* In2 O5 Sr2 [Pnma]: ML-DFT-HSE06 predicted smallest direct gap 2.52 eV